Surrogate-model predictions

surrogate r2SCAN+rVV10 predicts that R-3m PtCoO2(01-12) on F-43m BeS(110) (remark: this method failed a lab check: work of separation) has a separation work of 0.82 J m-2.

surrogate r2SCAN+rVV10 gives a BiTi8O7 (010)/Cu (100) junction a separation work of 2.24 J m-2.

surrogate r2SCAN+rVV10 predicts that a ZrIr3 (111)/SrGa4O7 (100) junction (remark: this method failed a lab check: work of separation) has a separation work of 2.82 J m-2.

surrogate r2SCAN+rVV10 gives a WB (001)/Rb2S5 (001) junction (remark: this method failed a lab check: work of separation) a separation work of 1.4 J m-2.

surrogate r2SCAN+rVV10 gives Fd-3m HfMo2(111) on R-3m B6P(0001) (remark: this method failed a lab check: work of separation) a separation work of 5 J m-2.

surrogate r2SCAN+rVV10 predicts that a BaNb4O6 (001)/MgSiAs2 (101) junction (remark: this method failed a lab check: work of separation) has a separation work of 0.97 J m-2.

surrogate r2SCAN+rVV10 predicts that P213 PdGa(100) on Fm-3m LaSe(100) has a separation work of 1.61 J m-2.

surrogate r2SCAN+rVV10 predicts that Pm-3m Sc3InN(100) on Pm-3m TiIr3(100) has a separation work of 4.68 J m-2.

surrogate r2SCAN+rVV10 predicts that a CuAl (10-1)/YSe (100) junction has a separation work of 1.62 J m-2.

surrogate r2SCAN+rVV10 predicts that a CaZrO3 (001)/CdSnP2 (110) junction has a separation work of 1.26 J m-2.

surrogate r2SCAN+rVV10 gives a film of Ir (001) on C49-type TiSi2 (111) (remark: this method has passed no lab check, and failed one on pairs that react) an ideal work of separation (W_sep) of 4.74 J m-2.

surrogate r2SCAN+rVV10 gives C2/m TaSb2(001) on Pm-3m NdHg(111) a separation work of 2.44 J m-2.